Machine-learning estimates, not calculations

cubic YZn(111)/tetragonal HgI2(001) junction by surrogate r²SCAN+rVV10 (remark: this method failed a lab check: work of separation) -> work of separation (WoS) 2.15 J m-2
cubic ScB12(111)/hexagonal ScB2(10-11) junction by surrogate r²SCAN+rVV10 -> work of separation (WoS) 4.39 J m-2